Machine-learning estimates, not calculations

* ZrN (Fm-3m, cubic), diffusion of the Te_N-v_N complex, rock-salt: surrogate r2SCAN migration barrier 4.02 eV
* GeO2 (P42/mnm, tetragonal), interstitial Fe diffusion, rutile, neutral charge state: estimated r2SCAN migration barrier 0.34 eV
* c-In2O3, complex of a substitutional S impurity at the O site and a substitutional Re impurity at the In site: surrogate HSE06 (remark: shallow levels aren't counted) (+/2+) level relative to the valence band maximum 2.15 eV
* monoclinic HfO2 (P21/c, monoclinic), complex of interstitial K and a substitutional Nb impurity at the Hf site: ML-predicted HSE06 (remark: shallow levels aren't counted) (-/0) level relative to the valence band maximum 5.65 eV